Estimated by a model fitted to DFT

When the Ga vacancy paired with an O interstitial in wurtzite GaN is calculated with ML-HSE06 (remark: shallow levels aren't counted), the ε(0/-1) above the valence band maximum is 1.64 eV. We ran ML-predicted HSE06 on interstitial B diffusion in Cu2O [Pn-3m] (cuprite, charge -1) and found that its activation energy for migration is 1.31 eV. We ran ML-estimated r2SCAN on Pd migration by the interstitial mechanism in HfSiO4 [I41/amd] (zircon-type, charge +3) and found that its kinetic barrier to long-range diffusion is 0.91 eV. We ran estimated r2SCAN on Mn_Y–V_Y pair in the -4 charge state in bixbyite Y2O3 and found that its migration barrier is 2.2 eV. When Lu on Hf's site next to Sr on Hf's site in ferroelectric orthorhombic HfO2 is calculated with surrogate HSE06 (remark: shallow levels aren't counted), the 0/-1 ionization level above the VBM is 0.89 eV. When a complex of Cu replacing a Ge atom and a vacant Ge site in rutile GeO2 [P42/mnm] is calculated with surrogate HSE06 (remark: shallow levels aren't counted), the ε(-2/-3) − E_V is 2.22 eV. When Ca on the In site beside Ag replacing an In atom in zinc-blende InP [F-43m] is calculated with ML-predicted HSE06 (remark: shallow levels aren't counted), the transition level above valence band (0/-1) is 0.11 eV. When the C interstitial with Ba substituting for Ga as its nearest neighbour in In0.5Ga0.5As, with In and Ga in alternate (001) planes (the real alloy is mostly random) is calculated with ML-estimated HSE06, the binding energy (positive if they attract) (between neutral defects) is 0.83 eV.